{"formula": "glassy Ni0.86Y0.14", "xc": "ML-DFT-r2SCAN", "remark": "a learned potential made the glass", "E_form [eV/atom]": -0.08}
{"formula": "glassy Ni–Zr (70 at.% Ni and 30 at.% Zr)", "xc": "ML-DFT-r2SCAN", "remark": "a learned potential made the glass", "E_form [eV/atom]": -0.32}